Q: What does an ML model of a learned potential give for Se₀.₅₈Si₀.₁₅Ga₀.₁₄S₀.₁₃ glass?
A: The density is 3.55 g/cm³.

Task: estimate the ML-r²SCAN+rVV10 with HSE06 band edges result for ScF₃(110) grown on CaCN₂(01-12), coincidence cell 2.
Answer: valence offset (film less substrate) -4.49 eV

Q: What does ML-HSE06 give for Cs₂SeCl₄ [I4/mmm]?
A: The predicted band gap is 3.44 eV.

Q: What does ML-r2SCAN give for zirconium pyroarsenate (ZrAs₂O₇) [Pa-3]?
A: The static dielectric constant is 9.4.

Q: What does an ML model of the study of a defect (r²SCAN, against HSE06's band edges) give for chlorine at an interstitial site (Clᵢ) in AgPS [Pnma] (remark: further charges may be stable)?
A: The defect's formation energy in mid-gap, under the growth that favours it is 1.98 eV.

Q: What does ML-r²SCAN+rVV10 give for BaO(100) covered by LaSn₃(110) (remark: this method failed a lab check)?
A: The work of separation is 0.90 J/m².

Task: estimate the ML-r²SCAN with HSE06 band edges result for magnesium on the aluminum site (MgAl) in AlMgF₅ [C222₁] (growth conditions giving the lowest defect formation energy) (remark: further charges may be stable).
Answer: formation energy with Fermi level in mid gap -0.92 eV

Task: estimate the ML-r²SCAN+rVV10 with HSE06 band edges result for Pd(001)/SrHfO₃(001).
Answer: electron barrier 2.69 eV

Task: estimate the ML-r2SCAN result for the silicon–indium anti-site defect pair in InMgSi [Pnma] (charge: 0).
Answer: energy to exchange two nearby atoms 0.56 eV

Task: estimate the ML model of a dielectric-dependent hybrid + spin-orbit coupling result for Sr0.5Pb0.5TiO3/SrSn0.75Ti0.25O3 on CaZr0.75Ti0.25O3(001) (remark: this method failed a lab check).
Answer: hole barrier from the first layer into the second 1.53 eV

Q: What does ML-r²SCAN+rVV10 with HSE06 band edges give for cubic ZnS(110) grown on Nb₂Se₉(001)?
A: The valence offset (film less substrate) is -0.58 eV.

Task: estimate the ML-r²SCAN+rVV10 with HSE06 band edges result for Ni(111)/KBr(110).
Answer: electron barrier 2.10 eV